Machine-learning estimates, not calculations

Calculations on a complex of interstitial C and an extra, interstitial O atom in sapphire (Al2O3) with estimated HSE06 yield a binding energy for E_F pinned at the conduction band's bottom of -0.1 eV.
With surrogate HSE06, we obtain for Li at a site normally held by Ga next to substitutional Mo on the Ga site in wurtzite GaN a binding energy (positive if they attract) (Fermi level at the valence band's top) of 1.13 eV.
With estimated HSE06, we obtain for an extra Mn atom between lattice sites in the first coordination shell of a vacancy on the C sublattice in 3C-SiC an association energy for v_C(+2) + Mn_i(+1) → v_C–Mn_i(+3) of 0.9 eV.
Calculations on the Cu_i-Cu_i pair in monoclinic HfO2 with ML-HSE06 yield an energy gain upon Cu_i(+1) + Cu_i(+2) → Cu_i–Cu_i(+3) of -0.09 eV.
With ML-estimated HSE06, we obtain for Li on Ga's site next to interstitial O in beta-Ga2O3 a binding energy at E_F = the conduction band's bottom of -1.02 eV.
With estimated HSE06, we obtain for the Cl_i defect directly beside interstitial Co in silicon a binding energy (positive if they attract) (Fermi level at the valence band's top) of 0.01 eV.